Estimates for ideal, clean interfaces

ML-predicted r2SCAN+rVV10 predicts that W(110) bonded to TiSi(110) (remark: this method has passed no lab check, and failed one on pairs that react) has a work of separation of 3.91 J/m2.
ML-predicted r2SCAN+rVV10 gives P63/mmc Zr(10-11) on Fm-3m GeTe(100) (remark: this method failed a lab check: work of separation) a work of separation of 2.92 J/m2.
ML-predicted r2SCAN+rVV10 predicts that fcc Cu(100)/α-Th(111) has a work of separation of 3.02 J/m2.
ML-predicted r2SCAN+rVV10 gives R-3m Sb(01-15) on Pbcn W2C(010) a work of separation of 2.53 J/m2.